A fitted model's guesses for possibly hypothetical materials (not calculations):

With ML-DFT (r2SCAN), we obtain for hexagonal Ti4C3P [P6_3/mmc] a plasma frequency of 3.43 eV. Calculations on cubic Be3Co9Si4 [Pm-3m] with ML-DFT (r2SCAN) yield an energy of formation of -0.40 eV per atom. Calculations on tetragonal Sr2SiO3Cl2 [I4/m] with ML-DFT (r2SCAN) yield a hole mass of 5.8 m_e. Calculations on V on Hf's site in BaHfSi3O9 [P-6c2] with ML-r²SCAN with HSE06 band edges (remark: further charges may be stable) yield a transition level above valence band (0/-1) of 3.66 eV. With ML-r²SCAN with HSE06 band edges, we obtain for the AlGaN2(000-1)–VPd3 interface (remark: this method failed a lab check) an electron barrier of 2.38 eV. Calculations on the Al0.4375Ga0.5625As0.5625P0.4375/InGaP (In fraction 0.4375) heterojunction on a (001) GaAs substrate with ML-HSE06 with spin–orbit coupling (remark: this method failed a lab check) yield an electron barrier from the first layer into the second of 0.01 eV. With ML-hybrid DFT (HSE06), we obtain for monoclinic CaSeS3 [P2] an electronic permittivity of 5.88. Calculations on a-(In2O3)0.351(ZnO)0.568(ZrO2)0.081 with ML-r²SCAN+rVV10 (remark: a learned potential made the glass) yield a Young's modulus of 104 GPa. Calculations on monoclinic magnesium hydrogen selenite (Mg(HSeO3)2) [P2_1/c] (T/K = 300) with ML-DFT (r2SCAN) yield an isotopically pure lattice thermal conductivity of 2.74 W/(m K). Calculations on 1L-TiS3 supported on Rh(111) with ML-r²SCAN+rVV10 with HSE06 band edges (remark: this method failed a lab check) yield an electron barrier of 0.21 eV. Calculations on the (001) face of monoclinic thallium(I) selenite (Tl2SeO3) [C2/m] (from the bulk band edges) with ML-hybrid DFT (HSE06) yield an ionization potential of 5.62 eV. With ML-r²SCAN+rVV10 and HSE06, we obtain for K2TlCdGeAu3O10 [Pca21] a static permittivity of 8.5. With ML-DFT (r2SCAN), we obtain for the (21-30) surface of Ni6GeSiB [P-6] a surface energy of 2.04 J/m². With ML-DFT (r2SCAN), we obtain for Zr63Ti26Ni11 amorphous alloy (remark: a learned potential made the glass) a formation energy of 0.03 eV/atom. With ML-DFT (r2SCAN), we obtain for TiZn in contact with a-Al2O3 (remark: a learned potential made the glass; this method failed a lab check) an effective work function of 3.85 eV. With ML-HSE06, on the structure from r²SCAN+rVV10, we obtain for orthorhombic Al6Ca2Ba4O15 [Ima2] an electronic permittivity in HSE06 of 3.05.